Machine-learning estimates, not calculations

ML-estimated r2SCAN gives Zr migration by the interstitial mechanism in GaSb in F-43m (zinc-blende, charge 0) a migration barrier of 1.47 eV. surrogate r2SCAN predicts that iron diffusing interstitially in silicon carbide in P6<sub>3</sub>mc, hexagonal (4H, q = +3) has a migration barrier of 2.73 eV. ML-estimated r2SCAN predicts that antimony diffusing interstitially in zinc sulphide in F-43m, cubic (zinc-blende, q = -1) has a migration barrier of 0.75 eV. estimated r2SCAN predicts that vacancy-mediated selenium diffusion on the oxygen sublattice in zirconium silicate in I4<sub>1</sub>/amd, tetragonal (zircon-type, q = 0) has a migration barrier of 4.12 eV.